Estimated by a model fitted to DFT

Task: estimate the ML-estimated r²SCAN+rVV10 result for MgS(100) with an InPO4(011) overlayer.
Answer: W_sep 0.98 J/m2